tetragonal Ni4 Zn9 Zr11 in P4/mbm; ML-r2SCAN; electrical resistivity at 300 K: 116 μΩ·cm
hexagonal Ge3 Ni1 Zr5 in P6_3/mcm; ML-r2SCAN; electrical resistivity at 300 K: 80 μΩ·cm
tetragonal Pd1 Zn1 in P4/mmm; ML-r2SCAN; electrical resistivity at 300 K: 3.50 μΩ·cm
TmNiGa4 in Cmcm; ML-r2SCAN; electrical resistivity at 300 K: 21.3 μΩ·cm
Ti8Zn7Ga3Ir2 in Pmmm; ML-r2SCAN; electrical resistivity at 300 K: 79 μΩ·cm
Ca4Al5Si6 in Cmc21; ML-r2SCAN; electrical resistivity at 300 K: 71 μΩ·cm
YRh2Cd in Fm-3m; ML-r2SCAN; electrical resistivity at 300 K: 8.8 μΩ·cm
CeSmNi8B2 in I-43m; ML-r2SCAN; electrical resistivity at 300 K: 38.6 μΩ·cm
monoclinic Ba1 Sb2 Se2 Y1 in P2/m; ML-PBEsol with spin–orbit coupling; electrical resistivity at 300 K: 40.9 μΩ·cm
cubic Mn1 Rh3 in Pm-3m; ML-r2SCAN; electrical resistivity at 300 K: 20.4 μΩ·cm
rhombohedral Cu2 Ge1 Te3 in R-3; ML-PBEsol with spin–orbit coupling; electrical resistivity at 300 K: 68 μΩ·cm
hexagonal Ga1 Pd2 in P-62m; ML-r2SCAN; electrical resistivity at 300 K: 11.8 μΩ·cm
tetragonal Si1 Y2 in I4/mcm; ML-PBEsol with spin–orbit coupling; electrical resistivity at 300 K: 65 μΩ·cm
tetragonal Ag1 Ir1 Y4 in I4_1md; ML-PBEsol; electrical resistivity at 300 K: 128 μΩ·cm
rhombohedral Rh3 Sn4 in R-3c; ML-r2SCAN; electrical resistivity at 300 K: 24.5 μΩ·cm
Ba4Bi2N in I4/mmm; ML-PBEsol with spin–orbit coupling; electrical resistivity at 300 K: 120 μΩ·cm
orthorhombic C4 Sc1 Ti3 in Cmmm; ML-r2SCAN; electrical resistivity at 300 K: 10.6 μΩ·cm
trigonal Co2 P4 Rh7 Sc6 Zn1 in P3; ML-r2SCAN; electrical resistivity at 300 K: 68 μΩ·cm
RuOsAl2Si in I4mm; ML-r2SCAN; electrical resistivity at 300 K: 10.0 μΩ·cm
IrSi3 in P63/mmc; ML-r2SCAN; electrical resistivity at 300 K: 30.6 μΩ·cm
trigonal Ga4 Ho1 Y10 Zn6 in P3m1; ML-r2SCAN; electrical resistivity at 300 K: 97 μΩ·cm
orthorhombic Eu1 Pd1 Tl2 in Cmcm; ML-PBEsol; electrical resistivity at 300 K: 26.0 μΩ·cm
tetragonal Cs1 Cu6 P2 in P4/mmm; ML-PBEsol with spin–orbit coupling; electrical resistivity at 300 K: 19.9 μΩ·cm
CeFe4Al8 in I4/mmm; ML-PBEsol; electrical resistivity at 300 K: 39.2 μΩ·cm